# Predictions of a model fitted to DFT for materials that may not exist (not calculations)

formula & symmetry & functional & transverse sound speed [km/s] \\
\hline
Cs$_{2}$SrCo$_{2}$Se$_{2}$O$_{9}$ & Pbcn, orthorhombic & ML-r2SCAN+U & 2.14 \\
SrIn$_{2}$Bi$_{2}$ intermetallic & P6$_{3}$/mmc, hexagonal & ML-r2SCAN+rVV10 & 1.73 \\
Ca$_{4}$OI$_{6}$ & P6$_{3}$mc, hexagonal & ML-r2SCAN+rVV10 & 1.75 \\
Ta6BSe2 & P-62m & ML-DFT (r2SCAN) & 2.47 \\
PtCu$_{4}$Ge (platinum copper germanide) & C2/m, monoclinic & ML-DFT (r2SCAN) & 1.91 \\
Zr$_{2}$Mn$_{2}$C$_{3}$ (zirconium manganese carbide) & C2/m, monoclinic & ML-DFT (r2SCAN) & 4.41 \\
Ta$_{4}$GeSiC$_{2}$ & P$\bar{6}$m2, hexagonal & ML-DFT (r2SCAN) & 2.99 \\
Ca$_{3}$Pd$_{4}$Ge$_{4}$ (calcium palladium germanide) & I$\bar{4}$3m, cubic & ML-DFT (r2SCAN) & 2.13 \\